a-Sr0.8Si0.2O0.996N0.136 by ML-r²SCAN+rVV10 (remark: a learned potential made the glass) => ρ 4.3 g/cm3
hexagonal tungsten bronze-type aluminum fluoride, manganese atom occupying an aluminum lattice site by ML-r²SCAN with HSE06 band edges (remark: further charges may be stable) => E(+1/0) - E_VBM 3.4 eV
face-centered cubic rhodium, dilute Sn impurity by ML-r2SCAN => solution energy relative to the elemental solute -0.7 eV
Sr2TiO3 in #71 by ML-r2SCAN => G-modulus 66 GPa
a-Ge42Sb14Te44 by ML-r²SCAN+rVV10 (remark: a learned potential made the glass) => Young's modulus 30 GPa
a-Sn29Si8Sb25Te38 by ML-r²SCAN+rVV10 (remark: a learned potential made the glass) => ρ 5.7 g/cm3
MgPdAgZn in #216 by ML-r2SCAN => estimated energy gap 0.0 eV
I4/mmm SrO2(001)/I-4 Cu2ZnSnS4(001) heterointerface, lattice match 2 by ML-r²SCAN+rVV10 with HSE06 band edges => valence band offset Ev(SrO2) − Ev(Cu2ZnSnS4) -1.5 eV
TiCa2Zn3 in C2/m by ML-r2SCAN => intraband plasma frequency 2.5 eV
In0.4375Al0.1875Ga0.375P/AlP0.3125As0.6875 heterojunction (substrate: GaAs(110)) by ML-HSE06 with spin–orbit coupling (remark: this method failed a lab check) => valence band offset Ev(In0.4375Al0.1875Ga0.375P) − Ev(AlAs0.6875P0.3125) 0.1 eV
Ti3Ru2Si4 in #12 by ML-r2SCAN => intraband plasma frequency 2.6 eV
Ba2Ti4Pd5 in #69 by ML-r2SCAN => intraband plasma frequency 2.2 eV
Sm6Y4O15 in #217 by ML-r2SCAN => ε∞ (r2SCAN) 4.0
Tl4V8In2Sb6O25 in #149 by ML-r²SCAN+rVV10 => G-modulus 20 GPa
Ag2AlBSe4 in #82, hydrogen in an interstitial position, in the growth limit that most favours this defect by ML-r²SCAN with HSE06 band edges (remark: further charges may be stable) => defect formation energy at mid-gap 1.6 eV
In3Ga3SbOsO14 in #8 by ML-HSE06 => ε_inf 4.6